Rough figures, taken from calculations and perturbed at random

HfZrO4 [Pc], Al on Zr's site next to Ga on Hf's site, an ordered alloy
functional: approximate hybrid DFT (HSE06)
remark: the host may rearrange around Al_Zr–Ga_Hf(+1); the host may rearrange around Al_Zr–Ga_Hf(0)
transition level above valence band (+1/0): 0.73 eV

monoclinic hafnia [P21/c], Mg–Y complex (Mg_{Hf}–Y_{Hf})
functional: approximate hybrid DFT (HSE06)
remark: the host may rearrange around Mg_Hf–Y_Hf(+2); the host may rearrange around Mg_Hf–Y_Hf(+1)
transition level above valence band (+2/+1): -0.56 eV

IGZO [P2/m], F–W complex (F_{O}–W_{In}), alloy with ordered site occupancy
functional: approximate hybrid DFT (HSE06)
remark: at or just beyond a band edge in HSE06
transition level above valence band (+2/+1): 2.71 eV

quartz-type germania, H interstitial
functional: approximate hybrid DFT (HSE06)
remark: the host may rearrange around H_i(-1)
transition level above valence band (+1/-1): 5.15 eV

zinc(II) oxide, Cl–Cu complex (Cl_{O}–Cu_{Zn})
functional: approximate hybrid DFT (HSE06)
transition level above valence band (+1/0): 2.46 eV

sapphire (aluminum oxide), O-site vacancy
functional: approximate hybrid DFT (HSE06)
transition level above valence band (0/-2): 7.72 eV

aluminum nitride, Si–vacancy complex (Si_{Al}–V_{Al})
functional: approximate hybrid DFT (HSE06)
transition level above valence band (+2/+1): 0.42 eV

4H-silicon carbide, B–Sc complex (B_{C}–Sc_{Si})
functional: approximate hybrid DFT (HSE06)
remark: B_C–Sc_Si can rearrange into a lower defect
transition level above valence band (0/-1): 1.51 eV

beta-Si3N4 [P63/m], Hf on Si's site next to Hf on Si's site
functional: approximate hybrid DFT (HSE06)
remark: some electrons of Hf_Si–Hf_Si(-3) may be the host's own
transition level above valence band (-2/-3): 5.31 eV

diamond cubic Si [Fd-3m], Pt on Si's site next to S on Si's site
functional: approximate hybrid DFT (HSE06)
transition level above valence band (0/-2): 1.63 eV

quartz (silicon dioxide) [P3221], Ge–F complex (Ge_{Si}–F_{i})
functional: approximate hybrid DFT (HSE06)
remark: Ge_Si–F_i can rearrange into a lower defect
transition level above valence band (0/-1): 1.99 eV

2H-WSe2 [P63/mmc], vacancy of Se next to interstitial H
functional: approximate hybrid DFT (HSE06)
transition level above valence band (+1/0): 0.6 eV

monoclinic zirconium dioxide, Hf–Y complex (Hf_{Zr}–Y_{Zr})
functional: approximate hybrid DFT (HSE06)
transition level above valence band (0/-1): 0.48 eV

gallium(III) nitride, P–Sc complex (P_{N}–Sc_{Ga})
functional: approximate hybrid DFT (HSE06)
remark: P_N–Sc_Ga(+6) can rearrange into a lower defect; P_N–Sc_Ga(+6) may not be converged
transition level above valence band (+6/+1): 0.05 eV

gallium(III) arsenide, S–vacancy complex (S_{As}–V_{As})
functional: approximate hybrid DFT (HSE06)
remark: the host may rearrange around S_As–v_As(0); S_As–v_As can rearrange into a lower defect
transition level above valence band (+2/0): 0.15 eV

hafnon (hafnium orthosilicate), Ti–vacancy complex (Ti_{Hf}–V_{O})
functional: approximate hybrid DFT (HSE06)
remark: some electrons of Ti_Hf–v_O(-3) may be the host's own
transition level above valence band (-2/-3): 7.3 eV